Machine-learning estimates, not calculations

Calculations on interstitial As diffusion in ordered crystalline IGZO (-1 charge state) with ML-predicted DFT-r2SCAN yield a migration barrier of 0.77 eV.
Calculations on a vacancy of S next to interstitial Mn in 2H-MoS2 [P63/mmc] with ML-estimated DFT-HSE06 (remark: shallow levels aren't counted) yield a trap depth Ec − Et (+/0) of 0.73 eV.
With ML-predicted DFT-HSE06, we obtain for a Si atom occupying an Al lattice site neighboring N at an interstitial site in alpha-alumina a binding energy of the complex (energy cost of separating the pair) for (Si_Al-N_i)⁺ from Si_Al⁺ + N_i⁰ of 0.27 eV.
Calculations on Br migration by the interstitial mechanism in CaF2 [Fm-3m] (fluorite-type, charge -1) with ML-DFT-HSE06 yield a migration barrier of 0.84 eV.
Calculations on F on N's site next to interstitial Cr in h-BN [P63/mmc] with ML-DFT-HSE06 (remark: shallow levels aren't counted) yield a trap level Et − Ev (0/-) of 4.63 eV.
With estimated DFT-HSE06, we obtain for Si on Zn's site next to Ti on Zn's site in wurtzite ZnO [P63mc] a binding energy of the complex (energy cost of separating the pair) for neutral defects of -0.46 eV.
Calculations on interstitial Pt diffusion in rutile tin dioxide (neutral) with ML-DFT-HSE06 yield a migration barrier of 0.79 eV.
Calculations on an As atom occupying a Hf lattice site neighboring a F atom occupying an O lattice site in ferroelectric orthorhombic hafnium oxide with estimated DFT-HSE06 yield a binding energy of the complex (energy cost of separating the pair) for neutral defects of 3.11 eV.
With ML-predicted DFT-HSE06, we obtain for B on Be's site next to P on Be's site in wurtzite BeO [P63mc] a binding energy of the complex (energy cost of separating the pair) for (B_Be-P_Be)²⁻ from B_Be⁻ + P_Be⁻ of 1.5 eV.
Calculations on a N atom occupying a P lattice site neighboring a W atom occupying an In lattice site in zinc-blende indium phosphide with ML-predicted DFT-HSE06 yield a binding energy of the complex (energy cost of separating the pair) for (N_P-W_In)²⁺ from N_P⁰ + W_In²⁺ of 0.19 eV.
Calculations on a Mg atom occupying a La lattice site neighboring a La vacancy defect in hexagonal lanthanum oxide with estimated DFT-HSE06 yield a binding energy of the complex (energy cost of separating the pair) for neutral defects of -0.21 eV.
With surrogate DFT-HSE06, we obtain for a Mo atom occupying a Si lattice site neighboring a N atom occupying an O lattice site in zircon (ZrSiO4) a binding energy of the complex (energy cost of separating the pair) for neutral defects of 2.58 eV.
Calculations on interstitial B diffusion in α-quartz germanium dioxide (-1 charge state) with ML-estimated DFT-r2SCAN yield a migration barrier of 2.05 eV.
Calculations on La on Si's site next to Mg on Hf's site in HfSiO4 [I41/amd] with ML-estimated DFT-HSE06 (remark: shallow levels aren't counted) yield a trap level Et − Ev (-/2-) of 1.78 eV.
With ML-estimated DFT-r2SCAN, we obtain for interstitial O diffusion in wurtzite aluminum nitride (+2 charge state) a migration barrier of 2.13 eV.
Calculations on an Al atom occupying a Cu lattice site neighboring a F atom occupying an O lattice site in cuprite (cuprous oxide) with surrogate DFT-HSE06 yield a binding energy of the complex (energy cost of separating the pair) for neutral defects of 0.67 eV.